Surrogate-model predictions

a P63/mmc Ti2GaN (0001)/Pm-3m YAg (110) junction was studied in ML-estimated r2SCAN+rVV10, where its work of separation (WoS) equals 3 J/m^2.
a Fd-3m LiGa (111)/Fm-3m nickel disilicide (110) junction was studied in ML-estimated r2SCAN+rVV10, where its work of separation (WoS) equals 1.3 J/m^2.